orthorhombic ZnSbSe2 (Pnma), selenium self-interstitial by ML-DFT-HSE06 (remark: further charges may be stable) => charge-state transition level (0/+) referenced to the VBM 0.4 eV
orthorhombic Mo2Sc2ZrMg (Cmcm) by ML-DFT-r2SCAN => resistivity ρ at 300 K 65 micro-ohm cm
interface of GaSb with In0.1875Ga0.8125As, strained to InP (110) by ML-HSE06 + spin-orbit coupling (remark: this method failed a lab check) => valence band lineup (GaSb measured from In0.1875Ga0.8125As) 0.8 eV
Nd3ZnAlO7 (P63), Nd vacancy by ML-r2SCAN with HSE06 band edges (remark: further charges may be stable; 4f levels left out) => charge-state transition level (0/+) referenced to the VBM 0.8 eV